Output of a DFT surrogate for real and hypothetical materials.

With ML-r2SCAN+rVV10 with HSE06 band edges, we obtain for cubic PbS(110) with a monoclinic TiO(20-1) overlayer (remark: this method failed a lab check) a Schottky barrier to the conduction band of -0.37 eV.
Calculations on cubic CaO(100) with a WC-type MoP(0001) overlayer, fit 2 with ML-r2SCAN+rVV10 with HSE06 band edges (remark: this method failed a lab check) yield a Schottky barrier to the conduction band of 1.50 eV.
Calculations on trigonal GaPO4(0001) with a trigonal Sc2C(01-11) overlayer with ML-r2SCAN+rVV10 with HSE06 band edges (remark: this method failed a lab check) yield a Schottky barrier to the conduction band of 1.13 eV.
Calculations on P6/mmm YB2(10-10) on R3m InGaZnO4(11-20) with ML-r2SCAN+rVV10 with HSE06 band edges (remark: this method failed a lab check) yield a Schottky barrier to the conduction band of -0.11 eV.
With ML-r2SCAN+rVV10 with HSE06 band edges, we obtain for Pa-3 PdAs2(110) on Fm-3m Be2C(111) (remark: this method failed a lab check) a Schottky barrier to the conduction band of 1.50 eV.
Calculations on rhombohedral Sb2Te3(0001) with a hcp Os(10-10) overlayer with ML-r2SCAN+rVV10 with HSE06 band edges (remark: this method failed a lab check) yield a Schottky barrier to the conduction band of -0.09 eV.
With ML-r2SCAN+rVV10 with HSE06 band edges, we obtain for P4/mmm FePt(001) on P4/nmm TiOTe(001) (remark: this method failed a lab check) a Schottky barrier to the conduction band of 0.06 eV.
Calculations on rhombohedral NaRhO2(10-14) with a tetragonal MoSi2(001) overlayer, fit 3 with ML-r2SCAN+rVV10 with HSE06 band edges (remark: this method failed a lab check) yield a Schottky barrier to the conduction band of 1.66 eV.
With ML-r2SCAN+rVV10 with HSE06 band edges, we obtain for monoclinic SrGa4O7(110) with a cubic FeCo(110) overlayer (remark: this method failed a lab check) a Schottky barrier to the conduction band of 0.81 eV.
With ML-r2SCAN+rVV10 with HSE06 band edges, we obtain for P63/mcm Ti5Si3(0001) on I-42m Ag2ZnSnS4(110) (remark: this method failed a lab check) a Schottky barrier to the conduction band of 0.23 eV.
Calculations on orthorhombic GeAsSe(001) with a monoclinic Ni3Sn4(001) overlayer with ML-r2SCAN+rVV10 with HSE06 band edges (remark: this method failed a lab check) yield a Schottky barrier to the conduction band of 0.85 eV.
Calculations on ferroelectric orthorhombic HfO2(110) with an orthorhombic AuSn4(010) overlayer with ML-r2SCAN+rVV10 with HSE06 band edges (remark: this method failed a lab check) yield a Schottky barrier to the conduction band of 2.19 eV.
Calculations on rhombohedral Bi2Te3(0001) with a cubic VH2(111) overlayer with ML-r2SCAN+rVV10 with HSE06 band edges (remark: this method failed a lab check) yield a Schottky barrier to the conduction band of -0.81 eV.
Calculations on α-BiTaO4(010) with a cubic VN(100) overlayer with ML-r2SCAN+rVV10 with HSE06 band edges (remark: this method failed a lab check) yield a Schottky barrier to the conduction band of 1.66 eV.
Calculations on monoclinic V2O5(001) with a cubic YPd3(110) overlayer with ML-r2SCAN+rVV10 with HSE06 band edges (remark: this method failed a lab check) yield a Schottky barrier to the conduction band of 0.27 eV.
Calculations on tetragonal K2PtCl4(001) with a L12 ScRh3(111) overlayer with ML-r2SCAN+rVV10 with HSE06 band edges (remark: this method failed a lab check) yield a Schottky barrier to the conduction band of 0.88 eV.